Estimates only: a machine-learned model predicted what each named method would give, and no value below is a calculation or measurement. Some random noise has been added.

For a defect pair of substitutional calcium and substitutional bismuth in C (Fd-3m), we find the ML-HSE06 pairing energy for neutral defects (positive if bound) to be 5.0 eV.
System: C on Ce's site next to Ga on Ce's site in ceria (CeO2) (Fm-3m); functional: ML-HSE06; pairing energy (positive if bound) for neutral pair from neutral constituents: 2.3 eV.
In this work, the pairing energy (neutral defects, energy released on pairing) for the (Co(Sr)–B(Ti)) defect complex in tetragonal STO (I4/mcm) at the ML-HSE06 level is 3.30 eV.
We consider a defect pair of zirconium replacing boron and a copper interstitial defect (Zr$_\text{B}$–Cu$_\text{i}$) in cubic BAs (F$\bar{4}$3m), for which the ML-HSE06 E$_{bind}$ (neutral defects, positive means attraction) is 1.31 eV.
In the ML-r2SCAN description of a single copper interstitial in the interfacial region of Ni3Sn4/Si(111) (remark: an idealized interface), the energy of segregation (dopant at the optimal interface site minus dopant in the semiconductor) is -1.4 eV.
Evaluating the segregation energy per atom (most stable interface position minus a position inside the semiconductor) for the hydrogen interstitial where Ru meets Si(111) (remark: an idealized interface) with ML-r2SCAN gives -1.11 eV.
